| Formula | Symmetry | Theory | Plasmonic figure of merit −ε′/ε″ at 633 nm |
|---|---|---|---|
| Rh₃Cu₂Ga₂ | Cmmm | ML-r2SCAN | 0.17 |
| Zr4RhAg3 | R-3m | ML-r2SCAN | 0.54 |